These calculated values have been blurred a little, so none is exact.

Approximate r2SCAN+rVV10 predicts the work of separation for RuSi(110) (P213) with a Ti5Se4(100) (I4/m) overlayer (remark: this method failed a lab check: work of separation) to be about 1.58 J/m².
Going by approximate r2SCAN+rVV10, the work of separation for Ti4O5(001) (I4/m) with a Ti3AlC(100) (Pm-3m) overlayer should be about 4.3 J/m².
The approximate r2SCAN+rVV10 work of separation for I4/mcm Ni2B(110) on Immm Sr2PdO3(001) (remark: this method failed a lab check: work of separation) is 2.0 J/m².
What does approximate r2SCAN+rVV10 give for the work of separation of SiO2(101) (P41212) with an InF3(0001) (R-3c) overlayer? about 1.93 J/m².
Going by approximate r2SCAN+rVV10, the work of separation for ThSe2(100) (Pnma) with a GaP(110) (F-43m) overlayer should be about 0.40 J/m².
The table lists the approximate r2SCAN+rVV10 work of separation for the interface between Pt3Sn(111) and Sr-terminated SrHfO3(010) (remark: this method failed a lab check: a work of adhesion's change between two substrates) as about 0.97 J/m².
What does approximate r2SCAN+rVV10 give for the work of separation of Bi2O2Te(101) (I4/mmm) with a ScPt(111) (Pm-3m) overlayer (remark: this method failed a lab check: work of separation)? about 1.61 J/m².
The work of separation for BP(100) (F-43m) with an Ag2SiS3(001) (P21/c) overlayer, according to approximate r2SCAN+rVV10, is about 1.8 J/m².
Checked the approximate r2SCAN+rVV10 work of separation for I4mm BaSrTi2O6(100) [perovskite (110)] on F-43m BeTe(110) and got 1.1 J/m².
Using approximate r2SCAN+rVV10, we find that the work of separation for P-3m1 SrZn2As2(0001) on R-3m RbErS2(0001) is 0.4 J/m².
